Output of a DFT surrogate for real and hypothetical materials (not calculations):

ML-r2SCAN+rVV10 run on cubic GaN(100)/cubic InP(110) interface (remark: this method failed a lab check) finished: work of separation = 2.6 J/m²
ML-r2SCAN+rVV10 run on hexagonal Ti(10-10)/tetragonal SnO2(110) interface, fit 3 (remark: this method failed a lab check) finished: work of separation = 5.1 J/m²
ML-r2SCAN+rVV10 run on cubic MgPd(110)/rhombohedral Al2O3(01-12) interface (remark: this method failed a lab check) finished: work of separation = 1.3 J/m²
ML-r2SCAN+rVV10 run on tetragonal CdZnTe2(001) [zincblende (100)]/rhombohedral LaAlO3(01-12) interface (remark: this method failed a lab check) finished: work of separation = 1.1 J/m²
ML-r2SCAN+rVV10 run on cubic TiN(100)/trigonal Pr2O3(01-11) interface, fit 2 (remark: this method failed a lab check) finished: work of separation = 1.1 J/m²
ML-r2SCAN+rVV10 run on tetragonal Ti5Te4(110)/orthorhombic inverse perovskite Sr3SiO(010) interface (remark: this method failed a lab check) finished: work of separation = 0.9 J/m²
ML-r2SCAN+rVV10 run on I222 Ag2BaSnS4(001) on Fm-3m Cu(110) (remark: this method failed a lab check) finished: work of separation = 1.4 J/m²
ML-r2SCAN+rVV10 run on hexagonal ScB2(11-20)/tetragonal Ba2Nb5O9(001) interface (remark: this method failed a lab check) finished: work of separation = 2.2 J/m²
ML-r2SCAN+rVV10 run on I-42m Cu2ZnSiTe4(103) on P63/mmc WB2(0001) (remark: this method failed a lab check) finished: work of separation = 2.7 J/m²
ML-r2SCAN+rVV10 run on orthorhombic BaI2(100)/rhombohedral Bi2Te3(0001) interface (remark: this method failed a lab check) finished: work of separation = 0.2 J/m²
ML-r2SCAN+rVV10 run on I41/amd HfSiO4(110) on P42/nmc ZrO2(001) (remark: this method failed a lab check) finished: work of separation = 2.0 J/m²
ML-r2SCAN+rVV10 run on K2NiF4-type Ba2ZrS4(001)/orthorhombic Te2SO7(010) interface (remark: this method failed a lab check) finished: work of separation = 0.2 J/m²
ML-r2SCAN+rVV10 run on cubic BaS(100)/cubic MgAu(110) interface (remark: this method failed a lab check) finished: work of separation = 0.7 J/m²
ML-r2SCAN+rVV10 run on I4/mmm Sr2TiO4(001) on R3m Sb2TeSe2(0001) (remark: this method failed a lab check) finished: work of separation = 0.3 J/m²
ML-r2SCAN+rVV10 run on rhombohedral Bi2GeTe4(0001)/tetragonal Sr3Ti2O7(001) interface (remark: this method failed a lab check) finished: work of separation = 0.3 J/m²
ML-r2SCAN+rVV10 run on orthorhombic CaH2(001)/cubic PbS(100) interface (remark: this method failed a lab check) finished: work of separation = 0.8 J/m²
ML-r2SCAN+rVV10 run on cubic Ni3Ge(110)/B1 NaH(100) interface (remark: this method failed a lab check) finished: work of separation = 1.7 J/m²
ML-r2SCAN+rVV10 run on zircon-type HfSiO4(100)/trigonal Hf2N2S(0001) interface (remark: this method failed a lab check) finished: work of separation = 1.7 J/m²
ML-r2SCAN+rVV10 run on L12 Ni3Si(100)/zircon-type HfSiO4(110) interface (remark: this method failed a lab check) finished: work of separation = 1.4 J/m²
ML-r2SCAN+rVV10 run on tetragonal Ba2SnO4(001)/orthorhombic AlGaN2(100) [wurtzite (11-20)] interface (remark: this method failed a lab check) finished: work of separation = 1.8 J/m²
ML-r2SCAN+rVV10 run on cubic MgSe(100)/ZrO3(001) (P2_1/m) interface (remark: this method failed a lab check) finished: work of separation = 0.4 J/m²
ML-r2SCAN+rVV10 run on P4/nmm WO3(001) on Fm-3m HfN(100) (remark: this method failed a lab check) finished: work of separation = 2.4 J/m²
ML-r2SCAN+rVV10 run on rhombohedral LiTaO3(11-20)/cubic CsBr(100) interface (remark: this method failed a lab check) finished: work of separation = 0.6 J/m²
ML-r2SCAN+rVV10 run on cubic RbF(100)/tetragonal HfSiS(001) interface (remark: this method failed a lab check) finished: work of separation = 0.2 J/m²